Estimated by a model fitted to DFT

With estimated hybrid DFT (HSE06), we obtain for I on O's site next to Ta on Hf's site in monoclinic HfO2 in P21/c a binding energy (positive if they attract) (I_O(-1) + Ta_Hf(-1) → I_O–Ta_Hf(-2)) of 0.91 eV.